Surrogate-model predictions

1. trigonal MgCl2(0001)/6H SiC(0001)A interface: surrogate r2SCAN+rVV10 ideal work of separation (W_sep) 0.24 J m-2
2. tetragonal Gd2BiO2(101)/orthorhombic InS(010) interface: surrogate r2SCAN+rVV10 (remark: this method failed a lab check: work of separation) ideal work of separation (W_sep) 1.46 J m-2